Properties of K$_{3}$LiCr$_{2}$Te$_{8}$
ML-estimated elastic constant C11: 39 GPa